Surrogate-model predictions

compound, space group, case, method, remark, result
zinc-blende InP, -, Ag_In-Sn_In complex, ML-predicted HSE06, -, binding energy for E_F pinned at the conduction band's bottom 0.58 eV
cuprite Cu2O, -, interstitial Mo atoms carrying total charge +1, ML-estimated HSE06, -, migration barrier 0.87 eV
MgO, Fm-3m, Ga_Mg-Cu_i pair, ML-predicted HSE06, -, defect-pair binding energy for Ga_Mg(-1) + Cu_i(-1) → Ga_Mg–Cu_i(-2) 0.48 eV
HfZrO4, Pc, "complex of La in place of one Zr atom and a Mg_Zr substitution, an ordered alloy", surrogate HSE06, shallow levels aren't counted, energy of the +1/0 transition below the conduction band bottom 4.95 eV
YOF, -, "+1 state of the interstitial Ru atom, rhombohedral", ML-predicted r2SCAN, -, migration barrier 1.53 eV
rutile (TiO2), -, vacancy of O next to interstitial Co, ML-predicted HSE06, -, binding energy (attraction positive) for v_O(+2) + Co_i(+1) → v_O–Co_i(+3) 0.36 eV
ZnO, P63mc, "Al migration by the interstitial mechanism, wurtzite, charge +1", ML-HSE06, -, energy barrier for diffusion (excluding formation) 1.1 eV
quartz-type GeO2, -, nitrogen in place of one oxygen atom beside a Ca_Ge substitution, ML-estimated HSE06, -, complex binding energy with E_F at mid-gap 1.39 eV
β-Si3N4, P63/m, complex of titanium on the silicon site and a C_i interstitial, ML-estimated HSE06, -, association energy for Ti_Si(0) + C_i(+2) → Ti_Si–C_i(+2) 0.55 eV
bixbyite In2O3, -, Be in place of one In atom next to a Ni interstitial, ML-estimated HSE06, shallow levels aren't counted, CBM-referenced depth of ε(+2/+1) 2.35 eV
monoclinic ZrO2, P21/c, Se in place of one O atom next to Ti replacing a Zr atom, surrogate HSE06, -, neutral binding energy 0.63 eV
4H-SiC, -, interstitial Li atom adjacent to a single Ti atom replacing Si, estimated HSE06, shallow levels aren't counted, depth of the +1/0 level below the CBM 0.78 eV
TaC, Fm-3m, "Sn on the Ta site paired with a Ta vacancy, rock-salt", estimated r2SCAN, -, energy barrier for diffusion (excluding formation) 5.08 eV
CuAu-I ordered InGaAs2, -, "Ca on Ga's site next to Y on Ga's site, an ordered alloy", ML-estimated HSE06, shallow levels aren't counted, transition level above valence band (0/-1) 0.08 eV
β-Ga2O3, -, Nb_Ga substitution paired with a Cl interstitial, surrogate HSE06, -, binding energy associated with Nb_Ga(+1) + Cl_i(0) → Nb_Ga–Cl_i(+1) 0.62 eV
MoS2, P63/mmc, "migration of interstitial W, bulk 2H, charge +2", ML-estimated r2SCAN, -, hopping barrier for long-range diffusion 1.31 eV